These calculated values have been blurred a little, so none is exact

According to approximate HSE06, a complex of N at an O site and a H_i interstitial in monoclinic ZrO2 (remark: N_O–H_i(+5) may not be converged) has a +5/+2 level, VBM-referenced of 0.95 eV.

According to approximate HSE06, Al at a site normally held by Hf directly beside a single Mg atom replacing Hf in monoclinic HfO2 (remark: the host may rearrange around Al_Hf–Mg_Hf(0); the host may rearrange around Al_Hf–Mg_Hf(-1)) has a transition level above valence band (0/-1) of 0.29 eV.

At the approximate HSE06 level, the Hf-on-Al substitution and Ca on the Al sublattice side by side in α-Al2O3 shows a transition level for +1/0 relative to the VBM of 0.53 eV.

At the approximate HSE06 level, a complex of B substituting for C and a F interstitial in 4H-SiC shows a thermodynamic charge transition level (+2/+1) from the valence band of 0.62 eV.

According to approximate HSE06, Mg at a site normally held by Si directly beside the S_O substitutional defect in α-quartz SiO2 [P3221] has a 0/-1 ionization level above the VBM of 4.2 eV.

According to approximate HSE06, a complex of tungsten in place of one hafnium atom and an yttrium atom occupying a zirconium site in HfZrO4 [Pc] (an ordered alloy) (remark: some electrons of W_Hf–Y_Zr(-4) may be the host's own) has a ε(-3/-4) referenced to the valence band edge of 4.81 eV.

At the approximate HSE06 level, C vacancy in C [Fd-3m] shows a -1/-2 level relative to the VBM of 4.43 eV.

At the approximate HSE06 level, a gallium interstitial beside carbon substituting for nitrogen in wurtzite GaN [P63mc] shows a +2/0 thermodynamic level (from VBM) of 2.76 eV.